# Output of a DFT surrogate for possibly hypothetical materials (not first-principles results)

When a neutral vacancy on the Ti sublattice (V$_{Ti}$) in HgTi$_5$B$_8$ (Pm-3m) (Ti-rich regime) is calculated with ML-r2SCAN, the energy of formation is 4.50 eV.

We ran ML-r2SCAN on WMo$_2$Ti$_3$Zr$_6$C$_{12}$ (Cmmm) and found that its estimated band-gap energy is 0.00 eV.

We ran ML-r2SCAN on BiAg$_5$Y$_6$ (Immm) and found that its estimated band-gap energy is 0.00 eV.

We ran ML-r2SCAN on an AlHfRh$_2$(112) slab (I4/mmm) and found that its surface energy γ is 1.89 J/m².

We ran ML-r2SCAN+rVV10 with HSE06 band edges on In$_2$Si$_2$O$_7$(110) [C2/m] deposited on Li$_3$As(0001) [P6$_3$/mmc] and found that its valence band discontinuity ΔE$_v$ (positive if higher in In$_2$Si$_2$O$_7$) is -3.94 eV.

We ran ML-r2SCAN on a single selenium impurity atom in Rh (I4/mmm) and found that its E$_{sol}$ relative to the pure solute element is 1.07 eV.

We ran ML-r2SCAN+rVV10 on Ni20H28Cd3Cl2O20 (P-1) and found that its compression modulus is 61 GPa.

We ran ML-r2SCAN+rVV10 on La4CBi2 (I4/mmm) and found that its modulus of rigidity (G) is 28.5 GPa.

We ran ML-r2SCAN+rVV10 on a-Hf-Y-O-N (cation ratio Hf:Y = 65:35, N/(N+O) = 0.22) (remark: a learned potential made the glass) and found that its Young's modulus E is 137 GPa.

When Ru$_2$ZrO$_6$ (P2$_1$/c) is calculated with ML-r2SCAN, the formation energy per atom is -1.98 eV per atom.

We ran ML-r2SCAN+rVV10 with HSE06 band edges on Tl(0001) on Sc2Si2O7(111) (thortveitite structure) and found that its n-type SBH is 1.82 eV.

We ran ML-r2SCAN+rVV10 on In2SrN2 (P63/mmc) and found that its estimated band-gap energy is 0.59 eV.

When the In$_x$Al$_{1-x}$P (x = 0.375)/ZnS$_{1-x}$Se$_x$ (x = 0.4375) interface, strained to In$_{0.5}$Al$_{0.5}$As (001) is calculated with ML-HSE06 + spin-orbit coupling (remark: this method failed a lab check), the conduction band discontinuity ΔE$_c$ (positive if higher in ZnS$_{0.5625}$Se$_{0.4375}$) is -0.01 eV.

When a Mo$_3$K$_2$As$_3$(11-20) slab (P-6m2) is calculated with ML-r2SCAN+rVV10, the E$_{vac}$ − E$_F$ is 3.16 eV.

When a RuY$_2$Ge(100) slab (Fm-3m) is calculated with ML-r2SCAN, the surface energy γ is 1.02 J/m².

When the (110) surface of Ni12AlGe3 (P4/mmm) is calculated with ML-r2SCAN, the E$_{vac}$ − E$_F$ is 4.42 eV.

We ran ML-HSE06 on RhPd$_2$Bi$_2$Sr$_2$F$_3$ (C2) and found that its estimated band-gap energy is 0.00 eV.

When Zn2SnGeP4 (I-4) is calculated with ML-r2SCAN, the lattice contribution to the thermal conductivity at 300 K (directional average, single isotope per element, r2SCAN + BTE) is 37 W m-1 K-1.

We ran ML-r2SCAN+rVV10 with HSE06 band edges on AlSb(110) [F-43m] deposited on BaSiO$_3$(001) [P2$_1$2$_1$2$_1$] and found that its valence band discontinuity ΔE$_v$ (positive if higher in AlSb) is 3.65 eV.

When La$_4$B$_2$SbI$_5$ (C2/m) is calculated with ML-r2SCAN+rVV10, the modulus of rigidity (G) is 12.4 GPa.

When a-Si-Mg-Ti-O-N (cation ratio Si:Mg:Ti = 70:23:7, N/(N+O) = 0.37) is calculated with ML-r2SCAN (remark: a learned potential made the glass), the estimated band gap including tail states is 2.22 eV.

When AgKSe2 (I-42d) is calculated with ML-r2SCAN, the lattice contribution to the thermal conductivity at 300 K (directional average, single isotope per element, r2SCAN + BTE) is 0.48 W m-1 K-1.

We ran ML-r2SCAN on a learned potential's paths on Mg vacancy migration in ZnMgTe$_2$ (Pmc2$_1$) (ion charge: 2, path: the easiest) and found that its activation energy for migration is 0.80 eV.

When Ca$_2$SiO$_4$ (Pnma) is calculated with ML-r2SCAN, the electronic contribution to the dielectric constant from r2SCAN is 2.82.